Approximate values from a learned model for known or invented materials (not first-principles results).

Compound, Symmetry, Theory, Electron band mass [m₀]
orthorhombic calcium nitride, Pnma, "ML-r2SCAN, without spin-orbit coupling, over all directions", 0.32
cubic Be18Si14Ge3O39, I-43m, ML-r²SCAN, 1.78
orthorhombic cadmium orthogermanate, Pnma, ML-r²SCAN, 0.264
cubic HoBaRhH6, F-43m, ML-r²SCAN, 0.65
monoclinic Gd2Ti4O11, C2/c, ML-r²SCAN, 8.0
AgAsO3, C2/m, ML-r²SCAN, 0.30
triclinic ZrTi7Nb8Sb8O48, P1, ML-r²SCAN, 4.7
orthorhombic Ba2Sr4Sc3Pa3S18, Pnma, ML-r2SCAN+rVV10, 8.6
Si3TeH2O9, I-42m, ML-r2SCAN+rVV10, 3.4
Cs2PbHf2O6, P21, ML-r²SCAN, 0.99
trigonal Na3Tl(TeO3)2, P-3, ML-r²SCAN, 0.98
monoclinic tin selenide, P21/m, ML-r2SCAN+rVV10, 0.199
trigonal LaSn2Se2I3, P3, ML-r2SCAN+rVV10, 0.66
tetragonal Ca2CeTa2N6, I4/mmm, ML-r²SCAN, 2.61
monoclinic La2TlGeSb2Se7, P21, ML-r²SCAN, 0.53
tetragonal NaLiHgO3, P4/mcc, ML-r²SCAN, 0.97